Cl impurity in W at T = 700 K by ML-DFT-r2SCAN -> free energy of grain boundary segregation -2.80 eV